# Machine-learning estimates for known or invented materials (not simulated directly)

La2AuSe in Cmcm, no. 63 was studied in ML-HSE06, where its predicted band gap equals 0.00 eV. Co3MnSe4 in P-43m, no. 215 was studied in ML-HSE06, where its predicted band gap equals 1.85 eV. Within ML-HSE06, TeS2 in R-3m, no. 166 is found to have a predicted band gap of 0.70 eV. Within ML-HSE06, NiNb2Te2O10 in P-1 is found to have a predicted band gap of 3.88 eV. AgRhS2 in R-3m, no. 166 was studied in ML-HSE06, where its predicted band gap equals 1.65 eV. K2AgAuTe2 in Fmmm, no. 69 was studied in ML-HSEsol, where its predicted band gap equals 1.32 eV. Within ML-HSE06, Ba3ZnO4 in I-43d is found to have a predicted band gap of 3.62 eV. Li2ZnO2 in Ibam, no. 72 was studied in ML-HSE06, where its predicted band gap equals 4.30 eV. CsDyZnSe3 in Cmcm, no. 63 was studied in ML-HSE06 (remark: 4f levels left out), where its predicted band gap equals 3.06 eV. Ra2SrOsO6 in Fm-3m was studied in ML-HSE06, where its predicted band gap equals 0.89 eV. Within ML-HSE06, Al2TiI2Br6 in C2/m, no. 12 is found to have a predicted band gap of 3.05 eV. Within ML-GW (G₀W₀@HSE06), Al4O3Se in R32, no. 155 is found to have a predicted band gap of 2.92 eV. Within ML-HSE06, FrHCl3 in I4/mmm, no. 139 is found to have a predicted band gap of 4.06 eV. Y3ScTe4 in Cmmm, no. 65 was studied in ML-HSE06, where its predicted band gap equals 0.00 eV. Within ML-HSE06, Cs5Mn2Hg2I5Cl8 in P-421m is found to have a predicted band gap of 2.59 eV. YPS4 in P42/mmc was studied in ML-DD-r2SCANH with spin-orbit coupling, where its predicted band gap equals 3.50 eV. Li4Sb4Se3S4O in R3m, no. 160 was studied in ML-HSE06, where its predicted band gap equals 1.20 eV. Li3TbSb2 in P-3m1, no. 164 was studied in ML-HSE06 (remark: 4f levels left out), where its predicted band gap equals 0.00 eV. Y4GaC2As in P-3m1 was studied in ML-HSE06, where its predicted band gap equals 0.00 eV. Ba3Pd2S in Cmmm was studied in ML-HSE06, where its predicted band gap equals 0.00 eV. Within ML-HSEsol, NaBa2CuO4 in P-421m is found to have a predicted band gap of 2.35 eV. Within ML-GW (G₀W₀@r2SCAN), Mn7NiNb16O48 in Fmm2 is found to have a predicted band gap of 2.15 eV. Within ML-HSE06+D3, Fr8Li4Ga3AlAs8 in C2, no. 5 is found to have a predicted band gap of 1.38 eV. Within ML-HSE06, PbSiO3 in C2/c, no. 15 is found to have a predicted band gap of 4.45 eV. Mg6Sn2Si in P2221, no. 17 was studied in ML-HSE06, where its predicted band gap equals 0.25 eV. CaAl5O7 in P21/c was studied in ML-HSE06, where its predicted band gap equals 1.96 eV. CaFeCrO4 in Imma, no. 74 was studied in ML-HSE06, where its predicted band gap equals 2.98 eV. Within ML-HSE06 with spin-orbit coupling, Rb3KAu2As2 in P-1, no. 2 is found to have a predicted band gap of 1.51 eV. LiZr2Pt3O5 in Pm-3n, no. 223 was studied in ML-HSE06, where its predicted band gap equals 0.00 eV. K8Cr4S9O9 in Aem2, no. 39 was studied in ML-HSE06, where its predicted band gap equals 2.10 eV. CdMg4Te4S in I-4, no. 82 was studied in ML-HSE06, where its predicted band gap equals 3.00 eV. Within ML-GW (G₀W₀@r2SCAN), MgBe2Te3 in Cc, no. 9 is found to have a predicted band gap of 3.46 eV.